Properties predicted by machine learning for materials that may not exist.

ErH2 on β-Ga2O3(001)
functional: ML-r2SCAN with HSE06 band edges
remark: this method failed a lab check; 4f levels left out
p-SBH: 4.4 eV

ZrCu5 on top of AlGaAs2(110)
functional: ML-r2SCAN with HSE06 band edges
remark: this method failed a lab check
p-SBH: 1.0 eV

TaRu on top of silicon(110), with interfacial Pt
functional: ML-r2SCAN with HSE06 band edges
remark: this method failed a lab check
p-SBH: 0.5 eV

Zr3Si2 on top of germanium(110)
functional: ML-r2SCAN with HSE06 band edges
remark: this method failed a lab check
p-SBH: 0.1 eV

ZrZn2 on top of silicon(110), with interfacial Sr
functional: ML-r2SCAN with HSE06 band edges
remark: this method failed a lab check
p-SBH: 0.8 eV

ScNiGa2 on top of InAlAs2(001)
functional: ML-r2SCAN with HSE06 band edges
remark: this method failed a lab check
p-SBH: 1.0 eV

V3Ir on top of aluminum nitride (000-1)
functional: ML-r2SCAN with HSE06 band edges
remark: this method failed a lab check
p-SBH: 3.4 eV

RhBi on top of zinc oxide (000-1)
functional: ML-r2SCAN with HSE06 band edges
remark: this method failed a lab check
p-SBH: 1.7 eV

NbIr on top of diamond(001)
functional: ML-r2SCAN with HSE06 band edges
remark: this method failed a lab check
p-SBH: 1.2 eV

rhodium dioxide on top of zinc sulfide (001)
functional: ML-r2SCAN with HSE06 band edges
remark: this method failed a lab check
p-SBH: 1.1 eV

Nb3Se4 on top of gallium nitride (0001)
functional: ML-r2SCAN with HSE06 band edges
remark: this method failed a lab check
p-SBH: 3.0 eV

yttrium dodecaboride on top of β-Ga2O3(010)
functional: ML-r2SCAN with HSE06 band edges
remark: this method failed a lab check
p-SBH: 4.0 eV